Approximate values from a learned model for materials that may not exist

| Crystal | Functional | Remark | Work of separation [J/m²] |
|---|---|---|---|
| InAs(111)A/Cu₃PSe₄(010) interface | ML-r2SCAN+rVV10 | this method failed a lab check | 0.67 |
| BAs(111)B/AlInP₂(112) [zincblende (110)] interface | ML-r2SCAN+rVV10 | this method failed a lab check | 1.43 |
| I-42m Cu2CdSnS4(001) on F-43m ZnTe(110) | ML-r2SCAN+rVV10 | this method failed a lab check | 0.33 |
| P6/mmm NbB2(10-11) on P-4m2 HgCdTe2(100) [zincblende (110)], fit 4 | ML-r2SCAN+rVV10 | this method failed a lab check | 0.97 |